crystal  functional  remark  valence-band edge of GaAs above that of ZnS [eV]
GaAs/ZnS interface on a (001) GaAs substrate  ML-HSE06 with spin–orbit coupling  this method failed a lab check  1.35